# Machine-learning estimates for materials that may not exist

With ML-r2SCAN, we obtain for Sr<sub>15</sub>Ca<sub>3</sub>AgGe<sub>2</sub> [P-3] a heat of formation of -0.17 eV atom⁻¹.
With ML-r2SCAN, we obtain for CaCu<sub>6</sub>Si<sub>2</sub> [P4/mmm] an ω<sub>p</sub> of 5.82 eV.
Calculations on Fm-3m NaCl(100) on Pa-3 CuS2(100) with ML-r2SCAN+rVV10 (remark: this method failed a lab check) yield a work of separation (WoS) of 0.27 J m-2.
With ML-r2SCAN, we obtain for the Rh_Ir + Ir_Rh antisite pair in Rh<sub>12</sub>IrPt<sub>3</sub> [P4/mmm] (charge: 0) an energy required to interchange two atoms on nearby lattice sites of -0.18 eV.
Calculations on P in the Al matrix (T = 450 K) with ML-r2SCAN yield a grain boundary segregation free energy of -0.61 eV.
With ML-r2SCAN+rVV10, we obtain for Hf<sub>7</sub>Nb<sub>22</sub> [Fm-3m] a bulk modulus of 156 GPa.
With ML-HSE06, we obtain for a vanadium dopant on an Al site in aluminum(III) oxide [R-3c] (remark: further charges may be stable) a charge-state transition level (0/1-) referenced to the VBM of 5.11 eV.
Calculations on N migration by the interstitial mechanism in Zr2MnN [Immm] (path: the easiest) with ML-r2SCAN on a learned potential's paths yield an activation energy for migration of 1.72 eV.
With ML-r2SCAN+rVV10, we obtain for hexagonal TaS<sub>2</sub> (0001)/palmierite-type Sr<sub>3</sub>V<sub>2</sub>O<sub>8</sub> (01-15) (remark: this method failed a lab check) a work of separation (WoS) of 0.42 J m-2.
Calculations on the Na (110)/Si-terminated CoSi (111) (FeSi structure) interface with ML-r2SCAN+rVV10 (remark: this method failed a lab check) yield an interfacial cleavage energy of 1.62 J m-2.
With ML-r2SCAN+rVV10, we obtain for K<sub>3</sub>Y<sub>3</sub>P<sub>4</sub>S<sub>16</sub> [C2/c] a hole eff. mass of 4.2 m₀.
With ML-r2SCAN, we obtain for Sc<sub>2</sub>GaSb<sub>3</sub>O<sub>12</sub> [P6<sub>3</sub>/m] a shear modulus of 68 GPa.
With ML-r2SCAN+U, we obtain for Zn<sub>2</sub>WMoO<sub>6</sub> [P2<sub>1</sub>/c] an electron effective mass m* of 1.09 m₀.
Calculations on the (1 0 1) facet of Ge<sub>4</sub>SbTe<sub>3</sub> [I4/mmm] with ML-r2SCAN+rVV10 yield an E<sub>surf</sub> of 0.40 J m-2.
With ML-r2SCAN, we obtain for the (1 0 0) facet of NaCdF<sub>3</sub> [Pm-3m] (from the bulk band edges) a VBM depth below vacuum of 6.89 eV.
Calculations on Zn<sub>9</sub>CdHg<sub>2</sub>S<sub>12</sub> [R3m] with ML-r2SCAN yield an electron effective mass m* of 0.192 m₀.
Calculations on a single mercury impurity atom in aluminium [P6<sub>3</sub>/mmc] with ML-r2SCAN yield a solution enthalpy referenced to the pure solute element of 0.85 eV.
With ML-r2SCAN+rVV10, we obtain for CuAu(101) on CoO-ended PtCoO2(01−11) (delafossite structure) (remark: this method failed a lab check) an interfacial cleavage energy of 1.99 J m-2.
Calculations on an orthorhombic BiVO<sub>4</sub> (010)/hexagonal BN (0001) junction with ML-r2SCAN+rVV10 with HSE06 band edges yield a VBO (film − the substrate) of -1.48 eV.
With ML-r2SCAN+U, we obtain for GdCrMoO6 [P-31c] a bulk modulus of 159 GPa.
Calculations on InP (100) with an Ag<sub>3</sub>Sb overlayer with ML-r2SCAN with HSE06 band edges (remark: this method failed a lab check) yield an E<sub>c</sub> − E<sub>F</sub> at the interface of 0.47 eV.
With ML-r2SCAN+rVV10, we obtain for Ca<sub>6</sub>As<sub>2</sub>PCl<sub>2</sub>F [C2/m] a predicted energy gap of 1.59 eV.
With ML-r2SCAN, quasi-harmonic to first order, we obtain for Gd<sub>3</sub>Mn<sub>2</sub>Al<sub>6</sub>V<sub>3</sub>Ga<sub>4</sub>Ru<sub>2</sub> [Cmcm] a mean linear thermal expansion coefficient at 300 K from r2SCAN of 10.9 ppm/K.
Calculations on a face-centered cubic Au (111) contact to tetragonal TbPO<sub>4</sub> (110) with ML-r2SCAN+rVV10 with HSE06 band edges (remark: this method failed a lab check; 4f levels left out) yield an E<sub>c</sub> − E<sub>F</sub> at the interface of 3.98 eV.
With ML-HSE06, we obtain for the (1 1 0) facet of SrCaO<sub>2</sub> [P4/nmm] (from the bulk band edges) a VBM depth below vacuum of 4.64 eV.
With ML-r2SCAN, we obtain for ZnAl8 [I4/mmm] a heat of formation of 0.03 eV atom⁻¹.
Calculations on the (1 1 0) facet of Tm<sub>2</sub>Ni<sub>2</sub>Cu [Pnma] with ML-r2SCAN yield an E<sub>vac</sub> − E<sub>F</sub> of 3.40 eV.
With ML-r2SCAN, we obtain for CdTe (001) with a TiIr overlayer an interfacial energy of 0.81 J m-2.
With ML-r2SCAN+rVV10 with HSE06 band edges, we obtain for an As dopant on a Se site in AlSiSe<sub>3</sub> [P-31m] (defect formation energy minimized over growth conditions) (remark: further charges may be stable) an E<sub>form</sub> (E<sub>F</sub> at midgap) of 1.19 eV.
With ML-r2SCAN with HSE06 band edges, we obtain for N-terminated diamond (100) with a Ni<sub>3</sub>Sn<sub>4</sub> overlayer (remark: this method failed a lab check) an E<sub>c</sub> − E<sub>F</sub> at the interface of 3.31 eV.
With ML-r2SCAN, we obtain for InZr<sub>4</sub>N<sub>3</sub> [P6<sub>3</sub>/mmc] an average linear thermal expansivity at T = 300 K of 7.4 ppm/K.
Calculations on a neutral O vacancy in SrIrO3 [C2/c] (O-rich) with ML-r2SCAN yield a formation energy of 2.90 eV.